Machine-learning estimates, not calculations

Compound  Theory  Remark  Work of separation W_sep [J/m2]
film of orthorhombic SrSn(111) on cubic lead sulfide (100)  estimated r2SCAN+rVV10  this method failed a lab check: work of separation  0.76
I4/mmm Pt2Si(100) on C2/c Nb2O5(001)  estimated r2SCAN+rVV10  this method failed a lab check: work of separation  0.73